Predictions of a model fitted to DFT for possibly hypothetical materials (not first-principles results)

When monoclinic CsFeAs₂Pd in Cm is calculated with ML-r2SCAN, the enthalpy of formation is -0.4 eV/atom. When tetragonal CdAu₂F₈ in P4/mcc is calculated with ML-HSE06, the ion-clamped dielectric constant is 2.6. When a dilute W solute in Sn in I41/amd is calculated with ML-r2SCAN, the E_sol relative to the pure solute element is 3.1 eV. When triclinic Sb₃As₄P₂H₁₈ in P-1 is calculated with ML-r2SCAN+rVV10, the conduction-band effective mass is 0.8 m0.